Approximate values from a learned model

With ML-r2SCAN+rVV10, we obtain for non-crystalline Si-Al-Zn-O-N (cation ratio Si:Al:Zn = 69:26:5, N/(N+O) = 0.65) (remark: a learned potential made the glass) a ρ of 3.0 g/cc.
With ML-r2SCAN with HSE06 band edges, we obtain for a WN contact on GaN(10-10) (remark: this method failed a lab check) an n-type Schottky barrier height of 0.7 eV.
Calculations on CrFeLaCaO6 [Pc, No. 7] with ML-r2SCAN+U (remark: without LO-TO splitting) yield a top zone-centre optical mode of 718 cm-1.
Calculations on non-crystalline Si–Sb (63 at.% Si and 37 at.% Sb) with ML-hybrid DFT (HSE06) (remark: a learned potential made the glass) yield an estimated energy gap excluding band tails of 1.6 eV.